Machine-learning estimates for known or invented materials (not calculations).

Hf3GaPd4Pb8 (space group P4/mmm) / ML-r²SCAN / wavelength of the reflectance dip: 486 nm